Neural-network predictions for possibly hypothetical materials (not first-principles results).

ThHf7C8 (Fm-3m), (311) surface | ML-BEEF-vdW, on RPBE's structures | adsorption energy of N by BEEF-vdW -1.06 eV
Ta3Sb4Mo3Pd9W2 (110) surface (P21/c, No. 14) | ML-r²SCAN | adsorption energy of H by r2SCAN -0.64 eV
LiIn4AlS8 (110) surface (F-43m, No. 216) | an ML model of the study of adsorption in HSE06 (starting from r2SCAN's structures) | adsorption energy of CO by HSE06 -0.47 eV
Ti6VMn5 (113) surface (P2/m, No. 10) | ML-RPBE | adsorption energy of OH by RPBE -1.87 eV
dolomite-type BaSn(BO3)2 (10-14) surface | ML-r²SCAN | adsorption energy of H by r2SCAN 0.22 eV
NiSnSb2 (P-3m1), (10-10) surface | ML-RPBE | adsorption energy of H by RPBE 0.19 eV
CdBeTe2 (102) surface (I-42d, No. 122) | ML-RPBE | adsorption energy of OH by RPBE 0.49 eV
Hf6As5 (C2/m), (10-1) surface | ML-RPBE | adsorption energy of N by RPBE -1.76 eV
LaIn5Ga3Ge9Rh13 (010) surface (Imm2, No. 44) | ML-RPBE | adsorption energy of OH by RPBE -0.50 eV
TaCo2B4 (001) surface (Immm, No. 71) | ML-r²SCAN | adsorption energy of O by r2SCAN -0.33 eV
CaHf7S12 (100) surface (C2/m, No. 12) | ML-RPBE | adsorption energy of H by RPBE 0.08 eV
Hf2CuSi2 (301) surface (P4/mbm, No. 127) | ML-RPBE | adsorption energy of H by RPBE -0.78 eV
Sc3Ni6Si2 (Im-3m), (211) surface | ML-r²SCAN | adsorption energy of F by r2SCAN -2.91 eV
PdZrO4 (P2/m), (10-1) surface | ML-RPBE | adsorption energy of Cl by RPBE 0.24 eV
CaNdInO4 (001) surface (Cmcm, No. 63) | an ML model of the study of adsorption in HSE06+D4 (starting from r2SCAN's structures) | adsorption energy of O by HSE06+D4 2.49 eV
Ca2Sn (dicalcium stannide) (Fm-3m, No. 225), (100) slab | ML-RPBE | adsorption energy of H by RPBE 0.31 eV